Surrogate-model predictions

4H-CdBr2 (0001) [4H polytype] covered by tetragonal molybdenum dioxide (001) by ML-predicted r²SCAN+rVV10 (remark: this method failed a lab check: work of separation) => interface separation energy 0.44 J m-2
Pm-3m Pd3Sn(100) on Pnma LaInO3(100) by ML-predicted r²SCAN+rVV10 (remark: this method failed a lab check: work of separation) => interface separation energy 1.6 J m-2
R-3m NaHF2(01-12) on Pbca HfO2(001) by ML-predicted r²SCAN+rVV10 => interface separation energy 1.44 J m-2
cerium (111) on a Si-terminated trivanadium silicide (111) substrate by ML-predicted r²SCAN+rVV10 (remark: this method has passed no lab check, and failed one on pairs that react) => work of interfacial separation per unit area 3.17 J m-2
tetragonal Zr3Te (110) covered by cubic trimolybdenum silicide (110) by ML-predicted r²SCAN+rVV10 => interface separation energy 4.63 J m-2
tetragonal dihafnium silicide (211) covered by hexagonal holmium (0001) by ML-predicted r²SCAN+rVV10 => interface separation energy 2.92 J m-2
cubic ZrMo2 (100) covered by cubic ScPd3 (110) by ML-predicted r²SCAN+rVV10 => interface separation energy 4.39 J m-2
hexagonal NbAu2 (10-10) covered by hexagonal Zr5Ge3 (0001) by ML-predicted r²SCAN+rVV10 => interface separation energy 4.01 J m-2
CsCl-type NdZn (110) covered by orthorhombic V3B4 (001) by ML-predicted r²SCAN+rVV10 => interface separation energy 3.32 J m-2
monoclinic ScAl3N4 (010) [wurtzite (11-20)] covered by Cu3Au-type PaIr3 (110) by ML-predicted r²SCAN+rVV10 (remark: this method failed a lab check: work of separation) => interface separation energy 2.47 J m-2
C2/m Pt3Si(10-1) on I4/mmm Pt2Si(112) by ML-predicted r²SCAN+rVV10 => interface separation energy 3.06 J m-2
tetragonal AlGaAs2 (001) [zincblende (100)] covered by cubic cadmium sulfide (110) by ML-predicted r²SCAN+rVV10 => interface separation energy 0.72 J m-2
cerium (111) on a palladium silicide (11−21) substrate by ML-predicted r²SCAN+rVV10 (remark: this method has passed no lab check, and failed one on pairs that react) => work of interfacial separation per unit area 2.91 J m-2
orthorhombic BaAg2 (011) covered by tetragonal Nb5Ge3 (101) by ML-predicted r²SCAN+rVV10 => interface separation energy 1.74 J m-2
Pm-3m ScRh3(110) on Fm-3m PbTe(110) by ML-predicted r²SCAN+rVV10 (remark: this method failed a lab check: work of separation) => interface separation energy 2.01 J m-2
P63/mmc La(0001) on Pnma BiCuS2(001) by ML-predicted r²SCAN+rVV10 (remark: this method failed a lab check: work of separation) => interface separation energy 3.09 J m-2